Values estimated by a neural network for known or invented materials (not simulated directly)

## amorphous FeBCH (atomic ratio Fe:B:C:H = 21:33:34:12, ρ = 1.457 g/cm³)
ML-r²SCAN results
remark: a learned potential made the glass
static dielectric constant: 10.9

## amorphous Hf59La21Mo20 oxide
ML-r²SCAN results
remark: a learned potential made the glass
static dielectric constant: 19.3

## amorphous GaGeSe (atomic ratio Ga:Ge:Se = 15:7:78)
ML-r²SCAN results
remark: a learned potential made the glass
static dielectric constant: 10.2

## amorphous Si–Y–O–N (29.1 at.% Si, 6 at.% Y, 60.4 at.% O and 4.5 at.% N)
ML-r²SCAN results
remark: a learned potential made the glass
static dielectric constant: 6.12

## amorphous La$_{26}$B$_{14}$O$_{60}$
ML-r²SCAN results
remark: a learned potential made the glass
static dielectric constant: 19.0

## amorphous Zr69Al20Co11 oxide
ML-r²SCAN results
remark: a learned potential made the glass
static dielectric constant: 20.1

## amorphous W85Fe13Nb2 oxide
ML-r²SCAN results
remark: a learned potential made the glass
static dielectric constant: 11.9

## amorphous Zr52Ti33Bi15 oxide
ML-r²SCAN results
remark: a learned potential made the glass
static dielectric constant: 26.1

## amorphous Ge–Zr–Ti–O–N (19.8 at.% Ge, 9.2 at.% Zr, 7.7 at.% Ti, 43 at.% O and 20.3 at.% N)
ML-r²SCAN results
remark: a learned potential made the glass
static dielectric constant: 16.6

## amorphous Al76Sr24 oxide
ML-r²SCAN results
remark: a learned potential made the glass
static dielectric constant: 9.3

## amorphous Ca84Au16 oxide
ML-r²SCAN results
remark: a learned potential made the glass
static dielectric constant: 14.2

## amorphous Hf–B–O–N (30.5 at.% Hf, 5.4 at.% B, 54.5 at.% O and 9.6 at.% N)
ML-r²SCAN results
remark: a learned potential made the glass
static dielectric constant: 18.7

## amorphous TiTeSe (atomic ratio Ti:Te:Se = 46:26:28)
ML-r²SCAN results
remark: a learned potential made the glass
static dielectric constant: 20.4

## amorphous Sn$_{15.2}$In$_{13.3}$Ga$_{8.5}$O$_{63}$
ML-r²SCAN results
remark: a learned potential made the glass
static dielectric constant: 14.7

## amorphous In$_{31.9}$Ga$_{4.8}$Al$_{2}$Zn$_{1.6}$O$_{59.7}$
ML-r²SCAN results
remark: a learned potential made the glass
static dielectric constant: 15.3

## amorphous Zn52Mo40N8 oxide
ML-r²SCAN results
remark: a learned potential made the glass
static dielectric constant: 12.5